Estimated by a model fitted to DFT

[ML-predicted HSE] m-hafnium(IV) oxide, interstitial Cu neighboring Na at the Hf position: binding energy of the complex for EF at the CBM (positive if bound) = 0.05 eV